{"formula": "V₃Si/AlN(10-10) interface", "xc": "ML-r2SCAN with HSE06 band edges", "remark": "this method failed a lab check", "n-type Schottky barrier height [eV]": 2.45}